Neural-network predictions for materials that may not exist (not first-principles results).

Task: estimate the ML-r2SCAN+rVV10 with HSE06 band edges result for the VSe₂/h-BN monolayer junction (remark: this method failed a lab check).
Answer: electron barrier 3.90 eV

Q: What does ML-r2SCAN+rVV10 with HSE06 band edges give for the Td-MoTe₂/WSe₂ monolayer junction (remark: this method failed a lab check)?
A: The electron barrier is 1.21 eV.